Surrogate-model predictions

bcc Cs(110) covered by cubic ErSb(100) | ML-r²SCAN+rVV10 | work of separation: 0.6 J/m^2
Pm-3n Nb3Ge(100) on Pnma SrCO3(101) | ML-r²SCAN+rVV10 (remark: this method failed a lab check: work of separation) | work of separation: 1.4 J/m^2
fluorite ThO2(110) covered by TiSi2(111) (Fddd) | ML-r²SCAN+rVV10 (remark: this method failed a lab check: work of separation) | work of separation: 1 J/m^2
NaTl-type LiGa(111) covered by η′-Cu6Sn5(001) | ML-r²SCAN+rVV10 | work of separation: 1.5 J/m^2
P4/mmm TiAl(101) on R-3m Bi4Se3(0001) | ML-r²SCAN+rVV10 | work of separation: 1.9 J/m^2
hexagonal MoN(11-20) covered by fcc Al(110) | ML-r²SCAN+rVV10 | work of separation: 3.3 J/m^2
hexagonal CuScO2(10-10) covered by rhombohedral KPrS2(10-14) | ML-r²SCAN+rVV10 | work of separation: 0.6 J/m^2
Ni(111) deposited on YAlO3(001) (orthorhombic perovskite structure) | ML-r²SCAN+rVV10 (remark: this method failed a lab check: a work of adhesion's change between two substrates) | work of separation: 1.6 J/m^2
Im-3m Na(110) on I-42d ZnSnAs2(110) | ML-r²SCAN+rVV10 (remark: this method failed a lab check: work of separation) | work of separation: 1.3 J/m^2
rhombohedral CuRhO2(10-14) covered by tetragonal Nb5Ge3(110) | ML-r²SCAN+rVV10 (remark: this method failed a lab check: work of separation) | work of separation: 4.3 J/m^2
C15 YNi2(100) covered by hexagonal NbSi2(10-10) | ML-r²SCAN+rVV10 | work of separation: 3.9 J/m^2
tetragonal BaSrTi2O6(100) [perovskite (110)] covered by tetragonal ZnSnP2(110) | ML-r²SCAN+rVV10 | work of separation: 0.9 J/m^2